Output of a DFT surrogate for real and hypothetical materials (not calculations)

A v_Ge center in tetragonal Ge₄Si in P4₁2₁2 (in the growth that favours it most) was studied in ML-r2SCAN with HSE06 band edges (remark: further charges may be stable), where its formation energy ΔE_f with the Fermi level at the center of the bandgap equals 2.27 eV. orthorhombic MgSe₅SnSr₂ in Cmc2₁ was studied in ML-r2SCAN, where its m_e* equals 0.236 m0.